Surrogate-model predictions

compound	space group	system	method	binding energy (positive if they attract) (Ga_Zr(-1) + Co_i(+1) → Ga_Zr–Co_i(0)) [eV]
monoclinic ZrO2	P21/c	Ga on Zr's site next to interstitial Co	ML-estimated HSE	0.8